Values estimated by a neural network (not simulated directly)

When amorphous Si51La26Al23 oxynitride with 22% N is calculated with ML-r2SCAN (remark: a learned potential made the glass), the formation energy per atom is -2.7 eV/atom.